Machine-learning estimates, not calculations

cubic FeNi$_3$(111) deposited on rhombohedral MgPdF$_6$(0001) | ML-estimated r2SCAN+rVV10 (remark: this method failed a lab check: work of separation) | work of interfacial separation 2.67 J m-2
Fm-3m Pb(100) on Pm-3n Nb3Pt(110) | ML-estimated r2SCAN+rVV10 | work of interfacial separation 2.54 J m-2
tetragonal MnIr(110) deposited on orthorhombic Zr$_3$AlN(001) | ML-estimated r2SCAN+rVV10 | work of interfacial separation 3.91 J m-2
monoclinic Pt$_5$Se$_4$(001) deposited on cubic TiW(110) [bcc (110)] | ML-estimated r2SCAN+rVV10 | work of interfacial separation 3.62 J m-2
monoclinic Ni$_3$Sn$_4$(001) deposited on cubic VH$_2$(110) | ML-estimated r2SCAN+rVV10 | work of interfacial separation 2.23 J m-2
trigonal IrGe$_4$(10-11) deposited on tetragonal Cu$_2$HgSiTe$_4$(001) | ML-estimated r2SCAN+rVV10 (remark: this method failed a lab check: work of separation) | work of interfacial separation 0.82 J m-2
cubic Y$_2$C$_3$(100) deposited on cubic Yb(100) | ML-estimated r2SCAN+rVV10 | work of interfacial separation 1.88 J m-2
Pm-3n V3Si(111) on Pnma SrZnO2(001) | ML-estimated r2SCAN+rVV10 (remark: this method failed a lab check: work of separation) | work of interfacial separation 2.53 J m-2